Task: estimate the ML-r2SCAN+rVV10 result for amorphous HfO2-WO3 (molar ratio 86:14) (remark: a learned potential made the glass).
Answer: mass density ρm 8.76 g cm⁻³

Q: What does ML-r2SCAN+D4 give for AlSbTe (R-3m)?
A: The κL (avg., isotopically pure, 300 K, r2SCAN-BTE) is 8.9 W/m·K.

Q: What does ML-r2SCAN give for Pt2Co15Al18Mn (P-1)?
A: The G-modulus is 109 GPa.

Q: What does ML-r2SCAN+rVV10 give for NaGa3Si2N6 (P31m)?
A: The enthalpy of formation is -0.89 eV atom⁻¹.